an ML model of the study of adsorption in HSE06+D4 (starting from r²SCAN's structures) predicts that the (100) surface of Ta2Nb4Au3C3 [C2/c] has an adsorption energy of H by HSE06+D4 of -0.89 eV.
ML-RPBE predicts that the (210) surface of MgIn [Pnma] has an adsorption energy of CO by RPBE of -0.24 eV.
an ML model of the study of adsorption in HSE06+D4 (starting from r²SCAN+rVV10's structures) predicts that a (21-1)-oriented surface of Ag1 As1 Ba1 S3 [P21/c, #14] has an adsorption energy of OH by HSE06+D4 of 0.69 eV.
ML-RPBE predicts that a (10-14)-oriented surface of Al2 Au4 Sc1 Y1 [R-3m, #166] has an adsorption energy of H by RPBE of -0.18 eV.